ML estimates for known or invented materials (not calculations):

formula; space group; functional; hole effective mass m_p* [m0]
monoclinic Sr₂TeAs₂O₉; C2/m; ML-DFT-r2SCAN; 3.9
orthorhombic niobium oxide phosphate (NbPO₅); Ima2; ML-DFT-r2SCAN; 2.80